Machine-learning estimates, not calculations

ML-r2SCAN+rVV10 gives YGe₃(001) deposited on AgAlSe₂(103) (remark: this method failed a lab check: work of separation) a separation work of 1.1 J m⁻².